Machine-learning estimates, not calculations

[ML-estimated HSE06 hybrid DFT] cubic scandium sesquioxide, zinc-fluorine pair (Zn_Sc–F_i) (remark: shallow levels aren't counted): (1−/0) level's depth below the conduction band minimum = 4.12 eV
[ML-predicted HSE06 hybrid DFT] diamond cubic Si (Fd-3m), interstitial C next to interstitial Ni (remark: shallow levels aren't counted): (0/1+) level's depth below the conduction band minimum = 0.96 eV
[ML-HSE06 hybrid DFT] monoclinic hafnium(IV) oxide, zirconium-iron pair (Zr_Hf–Fe_i) (remark: shallow levels aren't counted): (3+/4+) level's depth below the conduction band minimum = 4.9 eV
[ML-HSE06 hybrid DFT] fluorite ceric oxide, carbon-lithium pair (C_Ce–Li_Ce) (remark: shallow levels aren't counted): (5−/3−) level's depth below the conduction band minimum = 0.15 eV
[surrogate HSE06 hybrid DFT] corundum (aluminum(III) oxide), iron-hafnium pair (Fe_Al–Hf_Al) (remark: shallow levels aren't counted): (2−/1−) level's depth below the conduction band minimum = 0.68 eV
[ML-estimated HSE06 hybrid DFT] baddeleyite (zirconium(IV) oxide), chlorine-sodium pair (Cl_O–Na_i) (remark: shallow levels aren't counted): (0/1+) level's depth below the conduction band minimum = 0.47 eV
[ML-predicted HSE06 hybrid DFT] cubic yttrium sesquioxide, iron-phosphorus pair (Fe_Y–P_Y) (remark: shallow levels aren't counted): (1+/2+) level's depth below the conduction band minimum = 3.12 eV
[surrogate HSE06 hybrid DFT] boron nitride (F-43m), lanthanum-nickel pair (La_B–Ni_i) (remark: shallow levels aren't counted): (1+/2+) level's depth below the conduction band minimum = 4.75 eV
[ML-HSE06 hybrid DFT] w-aluminium nitride, magnesium-antimony pair (Mg_Al–Sb_Al) (remark: shallow levels aren't counted): (1−/1+) level's depth below the conduction band minimum = 1.53 eV
[ML-predicted HSE06 hybrid DFT] ordered Hf0.5Zr0.5O2 (Pc), cadmium-tungsten pair (Cd_Zr–W_Hf), atomically ordered alloy (remark: shallow levels aren't counted): (0/1+) level's depth below the conduction band minimum = 4.74 eV
[ML-estimated HSE06 hybrid DFT] α-quartz silicon(IV) oxide (P3_221), scandium-potassium pair (Sc_Si–K_i) (remark: shallow levels aren't counted): (0/1+) level's depth below the conduction band minimum = 6.97 eV
[ML-HSE06 hybrid DFT] zinc-blende aluminium arsenide, potassium-lanthanum pair (K_Al–La_Al) (remark: shallow levels aren't counted): (2−/1−) level's depth below the conduction band minimum = 1.02 eV